## ThGeS4 (space group I-42d)
ML-DFT-HSE06 results
estimated bandgap: 2.92 eV

## BaCo2Sn2 (space group P4/nmm)
ML-DFT-HSE06 results
estimated bandgap: 0.00 eV

## SrOs2Si2 (space group I4/mmm)
ML-DFT-HSE06 results
estimated bandgap: 0.00 eV

## Sb6H6ClBrO2 (space group P2_1/m)
ML-DFT-HSE06 results
estimated bandgap: 1.32 eV

## ordered Sr1.5Ca1.5GaP3 (space group P-1)
ML-DFT-HSE06 results
estimated bandgap: 1.58 eV

## Rb3CeAc2S6 (space group C2/m)
ML-G0W0 with spin-orbit coupling results
estimated bandgap: 3.11 eV

## BeZn2Hg2Te3S2 (space group P-1)
ML-DFT-HSE06 results
estimated bandgap: 1.51 eV

## NaCdCl3 (space group Pnma)
ML-DFT-HSE06 results
estimated bandgap: 4.99 eV

## Mn3Se2 (space group I4/mmm)
ML-DFT-HSE06 results
estimated bandgap: 1.34 eV

## C23H19P3S2 (space group C2)
ML-DFT-HSE06 results
estimated bandgap: 3.64 eV

## Cs2AgNbS4 (space group Fddd)
an ML model of an optimally tuned hybrid with spin-orbit coupling results
estimated bandgap: 4.14 eV

## Pb3As2Te2S4 (space group R-3m)
ML-DFT-HSE06 results
estimated bandgap: 0.69 eV

## RuC3O3Br2 (space group C2/m)
ML-DFT-HSE06 results
estimated bandgap: 3.62 eV

## Y3FeO6 (space group Cmc21)
ML-DFT-HSE06 results
estimated bandgap: 4.21 eV

## O12H13N3Ge (space group P-1)
ML-DFT-HSE06 results
estimated bandgap: 5.55 eV

## BaCaSiS (space group I4_1/amd)
ML-DFT-HSE06 results
estimated bandgap: 0.00 eV

## Lu2FeSe4 (space group Fd-3m)
ML-DFT-HSE06 results
estimated bandgap: 1.77 eV

## BaZnTa2O7 (space group Immm)
ML-DFT-HSE06 results
estimated bandgap: 3.85 eV

## Ta3NbS (space group Pbcn)
ML-DFT-HSE06 results
estimated bandgap: 0.00 eV

## MgI2·2H2O (space group C2/m)
ML-DFT-HSE06 results
estimated bandgap: 4.81 eV

## Co2SbTe3 (space group Pm)
ML-DFT-HSE06 results
estimated bandgap: 0.00 eV

## FrF (space group Fm-3m)
ML-GW (G0W0@r2SCAN) results
estimated bandgap: 8.12 eV

## In3SbS6 (space group Pmc2_1)
ML-DFT-HSE06 results
estimated bandgap: 2.20 eV

## Zn2Tc3O8 (space group P6_3/mcm)
ML-DFT-HSE06 results
estimated bandgap: 2.85 eV